# A fitted model's guesses for known or invented materials (not simulated directly)

With an ML model of the study of a defect (r2SCAN, against HSE06's band edges), we obtain for H in an interstitial position (H_i) in triclinic HfGeO4 (space group P-1) (remark: further charges may be stable) a defect's formation energy in mid-gap, under the growth that favours it of 0.48 eV.
Calculations on Tb on Li's site in Li3AgO2 (space group Ibam) (in the growth that favours it most) with ML-r2SCAN with HSE06 band edges (remark: further charges may be stable) yield a formation energy with Fermi level in mid gap of 4.38 eV.